Machine-learning estimates, not calculations

At the ML-r2SCAN+rVV10 level, tetragonal Ta4N5(100) covered by δ-NbN(100) shows a work per unit area to separate the interface into two free surfaces of 2.33 J m⁻².
According to ML-r2SCAN+rVV10, tetragonal Pr2O2Te(101) covered by hexagonal TiB2(0001) (remark: this method failed a lab check: work of separation) has a work per unit area to separate the interface into two free surfaces of 1.85 J m⁻².